Machine-learning estimates, not calculations

ML-predicted r2SCAN+rVV10 gives hexagonal GaN(11-20) on a CaCN2(01-12) substrate an ideal work of separation (W_sep) of 0.8 J m⁻².

ML-predicted r2SCAN+rVV10 predicts that P21212 Pd7Se4(010) on Cmcm VB(001) has an ideal work of separation (W_sep) of 3.83 J m⁻².

ML-predicted r2SCAN+rVV10 predicts that Im-3m K(111) on Pnma MgB4(100) (remark: this method failed a lab check: work of separation) has an ideal work of separation (W_sep) of 0.96 J m⁻².

ML-predicted r2SCAN+rVV10 predicts that Ba3In2O6(001) on a Cu2ZnSiTe4(001) substrate has an ideal work of separation (W_sep) of 0.75 J m⁻².

ML-predicted r2SCAN+rVV10 gives AuSn(0001) on a PrHg(110) substrate an ideal work of separation (W_sep) of 2.2 J m⁻².

ML-predicted r2SCAN+rVV10 gives Ca(100) on a BaNbO3(100) substrate an ideal work of separation (W_sep) of 2.34 J m⁻².

ML-predicted r2SCAN+rVV10 predicts that P42/mnm TaO2(100) on P63/mmc TiSe(10-10) has an ideal work of separation (W_sep) of 0.67 J m⁻².

ML-predicted r2SCAN+rVV10 predicts that Pm-3m LaMg(100) on Cmc21 Cs2Se3(010) (remark: this method failed a lab check: work of separation) has an ideal work of separation (W_sep) of 2.07 J m⁻².

ML-predicted r2SCAN+rVV10 gives NdGa2(10-12) on a TmAu(110) substrate an ideal work of separation (W_sep) of 2.09 J m⁻².

ML-predicted r2SCAN+rVV10 predicts that AuSn4(110) on a Nb(110) substrate has an ideal work of separation (W_sep) of 2.81 J m⁻².

ML-predicted r2SCAN+rVV10 gives Ru(10-11) on a CaGeN2(110) substrate (remark: this method failed a lab check: work of separation) an ideal work of separation (W_sep) of 2.5 J m⁻².

ML-predicted r2SCAN+rVV10 predicts that ScAs(100) on an AuZn(111) substrate has an ideal work of separation (W_sep) of 1.41 J m⁻².

ML-predicted r2SCAN+rVV10 predicts that HfTe2(0001) on a TaO2(100) substrate has an ideal work of separation (W_sep) of 0.39 J m⁻².

ML-predicted r2SCAN+rVV10 predicts that MnIr(110) on a CaO(100) substrate (remark: this method failed a lab check: work of separation) has an ideal work of separation (W_sep) of 1.32 J m⁻².

ML-predicted r2SCAN+rVV10 predicts that a Co(0001) coating on Mg-ended MgB2(0001) (remark: this method has passed no lab check, and failed one on pairs that react) has a separation work of 3.17 J m⁻².

ML-predicted r2SCAN+rVV10 predicts that BaBiO3(10-1) on a SrAs(10-10) substrate has an ideal work of separation (W_sep) of 1.95 J m⁻².

ML-predicted r2SCAN+rVV10 gives I4/mmm In(001) on Fm-3m Pd(110) an ideal work of separation (W_sep) of 3.6 J m⁻².

ML-predicted r2SCAN+rVV10 predicts that Na3PaF8(110) on a Cu2HgGeS4(110) substrate has an ideal work of separation (W_sep) of 0.6 J m⁻².

ML-predicted r2SCAN+rVV10 gives Al(001) on NbC(110) (rock salt structure) (remark: this method has passed no lab check, and failed one on pairs that react) a separation work of 3.35 J m⁻².

ML-predicted r2SCAN+rVV10 gives MnPt(110) on a ZnSiAs2(110) substrate (remark: this method failed a lab check: work of separation) an ideal work of separation (W_sep) of 2.03 J m⁻².

ML-predicted r2SCAN+rVV10 predicts that InP(110) on an IrF3(10-14) substrate has an ideal work of separation (W_sep) of 2.33 J m⁻².

ML-predicted r2SCAN+rVV10 predicts that RuB2(100) on a TbMg(111) substrate has an ideal work of separation (W_sep) of 3.29 J m⁻².

ML-predicted r2SCAN+rVV10 predicts that Nb3B4(001) on a Co2Si(100) substrate has an ideal work of separation (W_sep) of 5.86 J m⁻².

ML-predicted r2SCAN+rVV10 gives I41/amd YSi2(001) on Fm-3m TaC(100) an ideal work of separation (W_sep) of 1.46 J m⁻².

ML-predicted r2SCAN+rVV10 gives Al(001) on TiSi-ended Ti5Si3(10−11) (Mn5Si3 structure) (remark: this method has passed no lab check, and failed one on pairs that react) a separation work of 2.77 J m⁻².

ML-predicted r2SCAN+rVV10 gives RuB2(001) on a Ni2Si(100) substrate an ideal work of separation (W_sep) of 4.71 J m⁻².

ML-predicted r2SCAN+rVV10 gives InN(0001)A on a rhombohedral InSe(0001) substrate an ideal work of separation (W_sep) of 0.56 J m⁻².

ML-predicted r2SCAN+rVV10 predicts that Hf2Si(101) on a Sr4P2O(110) substrate (remark: this method failed a lab check: work of separation) has an ideal work of separation (W_sep) of 1.16 J m⁻².

ML-predicted r2SCAN+rVV10 gives TiAlN2(001) [rock salt (100)] on a Ba2NF(01-12) substrate (remark: this method failed a lab check: work of separation) an ideal work of separation (W_sep) of 0.45 J m⁻².

ML-predicted r2SCAN+rVV10 predicts that Cmcm ScSi(111) on P-3m1 SrMg2As2(10-11) (remark: this method failed a lab check: work of separation) has an ideal work of separation (W_sep) of 0.99 J m⁻².

ML-predicted r2SCAN+rVV10 predicts that HfRu(110) on a MgBr2(0001) substrate (remark: this method failed a lab check: work of separation) has an ideal work of separation (W_sep) of 0.3 J m⁻².

ML-predicted r2SCAN+rVV10 gives TiAl3(001) on a HoTl(100) substrate an ideal work of separation (W_sep) of 2.89 J m⁻².